Values estimated by a neural network (not calculations).

Task: estimate the ML-RPBE result for a (0001)-oriented rhombohedral Cs2Pd2Sb surface (R-3m, #166).
Answer: E_ads(O) from RPBE 0.19 eV